Within ML-HSE06 + SOC, In0.1875Al0.8125P/GaAs0.75P0.25 on GaAs(110) (remark: this method failed a lab check) is found to have a valence band discontinuity ΔEv (positive if higher in the first layer) of -0.78 eV.

A neutral Os vacancy in ZrOsP (space group P-62m) (Os-rich) was studied in ML-r²SCAN, where its formation energy E_f equals 0.39 eV.

Within ML-r2SCAN+rVV10 with HSE06 band edges, Pm-3m ScPt3(100) on Fm-3m Na2S(111) (remark: this method failed a lab check) is found to have an n-type Schottky barrier height of 0.70 eV.

InAlVCl6 (space group C2/m) was studied in ML-r2SCAN+U, where its hole effective mass mh* equals 17.4 m_0.

Within ML-r2SCAN+rVV10, C12H21BrO3 (space group P-1) is found to have a hole effective mass mh* of 13.2 m_0.

the YNiBi (110)/KNdTe2 (0001) heterointerface was studied in ML-r2SCAN+rVV10 with HSE06 band edges (remark: 4f levels left out), where its valence band discontinuity ΔEv (positive if higher in the film) equals 0.76 eV.

CaFe2Ti2O8 (space group P-3) (300 K) was studied in ML-r²SCAN, where its κL (isotopically pure) equals 5.1 W/(m K).

Within ML-r²SCAN, Ti3Ga3C5 (space group P63/mmc) is found to have a modulus of elasticity in shear of 144 GPa.

Na3VOS3 (space group Cmc21) was studied in ML-r2SCAN+rVV10, where its formation energy per atom equals -1.56 eV per atom.

K2ZnSi4O10 (space group P212121) was studied in ML-r²SCAN, where its K0 equals 38.1 GPa.

Within ML-r²SCAN, the TaRh3–N-terminated diamond (110) interface is found to have an interfacial energy of 5.07 J/m².

Within ML-r²SCAN, Ga4SnO8 (space group C2/m) (remark: without LO-TO splitting) is found to have a highest Γ-point phonon frequency of 786 cm⁻¹.

amorphous Ta78Ge10Ni12 was studied in ML-r²SCAN (remark: a learned potential made the glass), where its formation energy per atom equals 0.01 eV per atom.

Within ML-r2SCAN with HSE06's shift, amorphous Ta2O5-B2O3 (42 mol% B2O3, balance Ta2O5) (remark: a learned potential made the glass; this method failed a lab check) is found to have a predicted Eg (Tauc) of 4.88 eV.

Within ML-r2SCAN+rVV10 with HSE06 band edges, the CaWO4 (001)/InN (10-10) heterointerface is found to have a valence band discontinuity ΔEv (positive if higher in the film) of -2.66 eV.

Within ML-r2SCAN+rVV10, Li(110) on TiO2-ended SrTiO3(001) (cubic perovskite structure) (remark: this method failed a lab check) is found to have a W_sep of 2.05 J/m².